Machine-learning estimates for real and hypothetical materials.

crystal & space group & system & theory & result \\
\hline
Ce$_2$K$_2$S$_5$ & P6$_3$/mcm & 300 K & ML-r2SCAN+rVV10 & isotopically pure lattice thermal conductivity 1.9 W/(m K) \\
K2Rb6SnGe3Se12 & C2/m & at 300 K & ML-r2SCAN+rVV10 & isotopically pure lattice thermal conductivity 0.31 W/(m K) \\
CrInGeO$_6$ & P4$_2$nm & 300 K & ML-r2SCAN+U & isotopically pure lattice thermal conductivity 8 W/(m K) \\
Bi$_2$SnO$_4$ & R$\bar{3}$m & - & ML-r2SCAN+rVV10 & average LTC at 300 K excluding isotope scattering, from r2SCAN Boltzmann transport calculations 2.7 W/(m K) \\
Ta$_7$Cu$_3$O$_{19}$ & P6$_3$ & 300 K & ML-r2SCAN+U & isotopically pure lattice thermal conductivity 1.5 W/(m K) \\
SnCd$_2$SeS$_3$ & P2$_1$ & temperature: 300 & ML-r²SCAN & average LTC at 300 K excluding isotope scattering, from r2SCAN Boltzmann transport calculations 3 W/(m K) \\
AlScZn$_2$SeS$_4$ & R3m & 300 K & ML-r²SCAN & isotopically pure lattice thermal conductivity 12 W/(m K) \\
CdNaAs & P4/nmm & - & ML-r2SCAN+rVV10 & average LTC at 300 K excluding isotope scattering, from r2SCAN Boltzmann transport calculations 1.7 W/(m K) \\